Provenance: each value below was estimated by a machine-learned model emulating the named method, and none was calculated or measured. Some random noise has been added.

The surrogate r2SCAN result for the work of separation after relaxation of the Co(0001)/Ti-ended tetragonal perovskite-type PbTiO3(100) interface after the addition of a sheet density of 1.5e14 O atoms per cm² (remark: not checked against measurements) is 1.43 J/m².
What does surrogate r2SCAN+rVV10 give for the relaxed work of separation of the interface between Co(0001) and Sn-ended SrSnO3(010) (orthorhombic perovskite structure) containing 9.2 F atoms per square nanometre (remark: this method failed a lab check: a work of adhesion's change between two substrates)? about 1.1 J/m2.
Note that the surrogate r2SCAN+rVV10 film-substrate work of separation (including relaxation, with the impurity remaining on the surface where it is more stable) for TaN-ended ε-Fe2N-type Ta2N(10-11) coated with Mo(110), with an amount of B equivalent to 0.55 ML at the boundary (remark: this method has passed no lab check, and failed one on pairs that react) is 3.83 J/m².
The table lists the surrogate r2SCAN impurity-modified work of separation for the Cu(111)/TaN-ended TaN(11-21) (ε-TaN structure) interface with 7.1 S atoms per square nanometre (remark: not checked against measurements) as about 1.30 J/m².
